| Formula | Functional | Remark | Hole barrier from the first layer into the second [eV] |
|---|---|---|---|
| In0.1875Ga0.8125N/ZnO interface grown on ZnO(10−10) | ML-HSE06 + spin-orbit coupling | this method failed a lab check | 0.1 |